Estimated by a model fitted to DFT

Task: estimate the surrogate r2SCAN+rVV10 result for NiTe2(0001) [P-3m1] covered by TiGe2(010) [Fddd].
Answer: W_sep 0.95 J/m2

Task: estimate the surrogate r2SCAN+rVV10 result for YGe(001) [Cmcm] covered by Cr5B3(101) [I4/mcm].
Answer: W_sep 3.04 J/m2

Q: What does surrogate r2SCAN+rVV10 give for KBiS2(10-14) [R-3m] covered by Bi(0001) [R-3m] (remark: this method failed a lab check: work of separation)?
A: The W_sep is 0.33 J/m2.

Task: estimate the surrogate r2SCAN+rVV10 result for Pm-3m NiAl(110) on Pm-3m FeNi3(110).
Answer: W_sep 3.61 J/m2

Task: estimate the surrogate r2SCAN+rVV10 result for Ba5Nb4O15(0001) [P-3m1] covered by InTe(111) [Fm-3m] (remark: this method failed a lab check: work of separation).
Answer: W_sep 0.38 J/m2

Q: What does surrogate r2SCAN+rVV10 give for NaCl(110) [Fm-3m] covered by PtO2(010) [Pnnm]?
A: The W_sep is 0.72 J/m2.

Task: estimate the surrogate r2SCAN+rVV10 result for P6/mmm YB2(10-10) on Pnma Ca3AsN(110) (remark: this method failed a lab check: work of separation).
Answer: W_sep 2.26 J/m2

Q: What does surrogate r2SCAN+rVV10 give for R-3m TlBiS2(0001) on P43212 Y2Ge2O7(100)?
A: The W_sep is 0.5 J/m2.

Task: estimate the surrogate r2SCAN+rVV10 result for PtGe2(110) [Pnnm] covered by TaS2(0001) [P6_3/mmc].
Answer: W_sep 0.67 J/m2

Q: What does surrogate r2SCAN+rVV10 give for YbPd(111) [Pm-3m] covered by YGe3(010) [Cmcm]?
A: The W_sep is 2.78 J/m2.

Q: What does surrogate r2SCAN+rVV10 give for Na(110) [Im-3m] covered by ZrRh3(111) [Pm-3m]?
A: The W_sep is 1.51 J/m2.

Task: estimate the surrogate r2SCAN+rVV10 result for HfIr3(111) [Pm-3m] covered by CrB(021) [Cmcm].
Answer: W_sep 6.25 J/m2

Task: estimate the surrogate r2SCAN+rVV10 result for ScPdSb(100) [F-43m] covered by CoGa3(100) [P4_2/mnm] (remark: this method failed a lab check: work of separation).
Answer: W_sep 2.19 J/m2

Q: What does surrogate r2SCAN+rVV10 give for Co(111) [Fm-3m] covered by K(100) [Im-3m]?
A: The W_sep is 0.94 J/m2.

Q: What does surrogate r2SCAN+rVV10 give for Ir(001) on BaO(110) (rock salt structure) (remark: this method failed a lab check: a work of adhesion's change between two substrates)?
A: The W_sep is 1.62 J/m2.

Task: estimate the surrogate r2SCAN+rVV10 result for Im-3m Mo(100) on Fm-3m Yb(100).
Answer: W_sep 2.35 J/m2